formula, functional, remark, formation energy per atom [eV per atom]
amorphous (SiO2)0.503(MgO)0.472(La2O3)0.026, ML-r2SCAN meta-GGA, a learned potential made the glass, -2.98
a-Al0.39Si0.31Y0.3O1.655, ML-r2SCAN meta-GGA, a learned potential made the glass, -3.28
amorphous Si85Ta15 oxynitride with 33% N, ML-r2SCAN meta-GGA, a learned potential made the glass, -2.18
amorphous Ge31Si12Te10S47, ML-r2SCAN+D3, a learned potential made the glass, -0.29